Surrogate-model predictions

monoclinic HfO2, Ni replacing Hf paired with Y replacing Hf by surrogate HSE → pairing energy (neutral pair from neutral constituents, positive = bound) 0.87 eV
alpha-quartz GeO2, Zn replacing Ge paired with a Cl interstitial by surrogate HSE → pairing energy (Zn_Ge[0] + Cl_i[+] ⇌ (Zn_Ge–Cl_i)[+], positive = bound) 1.37 eV
α-Al2O3 (R-3c), Si on Al's site next to interstitial Cu by surrogate HSE (remark: shallow levels aren't counted) → triple donor level (3+/2+) above Ev 2.28 eV
beta-Si3N4, B replacing Si paired with a Li interstitial by surrogate HSE → pairing energy (B_Si[-] + Li_i[-] ⇌ (B_Si–Li_i)[2-], positive = bound) -0.12 eV